F-43m ZnSe(110) on C2/m In2Si2O7(010) by ML-r2SCAN+rVV10 with HSE06 band edges -> valence-band offset (ZnSe minus In2Si2O7) 2.5 eV
Hf18.4Al12.8Zr4.3O64.5 glass by ML-r2SCAN+rVV10 (remark: a learned potential made the glass) -> Young's modulus 152 GPa
Hf21.8Si7.8Al4.4O65.9 glass by ML-r2SCAN with HSE06's shift (remark: a learned potential made the glass; this method failed a lab check) -> estimated Tauc-plot optical bandgap 5.7 eV
In0.375Ga0.625As0.125Sb0.875/Al0.875In0.125Sb interface, pseudomorphic on GaAs(110) by ML-HSE06 + spin-orbit coupling (remark: this method failed a lab check) -> valence-band offset (In0.375Ga0.625As0.125Sb0.875 minus In0.125Al0.875Sb) 0.4 eV
MoN4(110) surface (C2/c, monoclinic) by ML-DFT-r2SCAN -> vacuum work function 4.5 eV
Ta18.2Sr7.9Y8.2O65.7 glass by ML-DFT-r2SCAN (remark: a learned potential made the glass) -> low-frequency dielectric constant 17
non-crystalline Se0.29As0.28S0.28Te0.15 by an ML model of a learned potential -> density (d) 4.0 g cm⁻³
Al7Ag8BTe8S8 (P1, triclinic) by ML-HSEsol -> estimated band-gap energy 2.2 eV